Ga$_{4}$MgSe$_{8}$Zn (P-62m) by ML-r2SCAN+rVV10 (remark: without LO-TO splitting) -> highest optical phonon frequency at Γ 324 cm^-1
AlP$_{2}$Tl (I-42d) by ML-HSEsol (remark: without LO-TO splitting) -> highest optical phonon frequency at Γ 430 cm^-1
CsLaP$_{4}$S$_{12}$ (P2$_{1}$/c) by ML-r2SCAN meta-GGA (remark: without LO-TO splitting) -> highest optical phonon frequency at Γ 653 cm^-1
Fe$_{2}$MnNiO$_{6}$ (R-3) by ML-r2SCAN+U (remark: without LO-TO splitting) -> highest optical phonon frequency at Γ 663 cm^-1
bromine pentoxide (P2$_{1}$/c) by ML-r2SCAN+rVV10 (remark: without LO-TO splitting) -> highest optical phonon frequency at Γ 968 cm^-1
Cr6Po3Se3O2 (Ibam) by ML-r2SCAN meta-GGA (remark: without LO-TO splitting) -> highest optical phonon frequency at Γ 498 cm^-1
H$_{29}$C$_{27}$N$_{6}$ClO$_{12}$ (P-1) by ML-r2SCAN+rVV10 (remark: without LO-TO splitting) -> highest optical phonon frequency at Γ 3501 cm^-1
AgBaLaO$_{2}$S (Cc) by ML-r2SCAN+rVV10 (remark: without LO-TO splitting) -> highest optical phonon frequency at Γ 478 cm^-1
CrV$_{3}$ (Pm-3n) by ML-r2SCAN meta-GGA (remark: without LO-TO splitting) -> highest optical phonon frequency at Γ 337 cm^-1
Ca$_{2}$LaMnN$_{4}$ (Pmn2$_{1}$) by ML-r2SCAN meta-GGA (remark: without LO-TO splitting) -> highest optical phonon frequency at Γ 767 cm^-1
Mg8Sc7Zn2SiAg14 (Pmn21) by ML-r2SCAN meta-GGA (remark: without LO-TO splitting) -> highest optical phonon frequency at Γ 284 cm^-1
HIO (Cc) by ML-r2SCAN+rVV10 (remark: without LO-TO splitting) -> highest optical phonon frequency at Γ 3180 cm^-1
CuTi2O5 (Cmcm) by ML-HSE06 hybrid DFT (remark: without LO-TO splitting) -> highest optical phonon frequency at Γ 836 cm^-1
Cs2B2Se5 (C2/c) by ML-r2SCAN meta-GGA (remark: without LO-TO splitting) -> highest optical phonon frequency at Γ 745 cm^-1
cesium hexafluoronickelate(IV) (Cmcm) by ML-r2SCAN+U (remark: without LO-TO splitting) -> highest optical phonon frequency at Γ 658 cm^-1
Mg9Pa2W3Br2N14 (P21) by ML-r2SCAN meta-GGA (remark: without LO-TO splitting) -> highest optical phonon frequency at Γ 906 cm^-1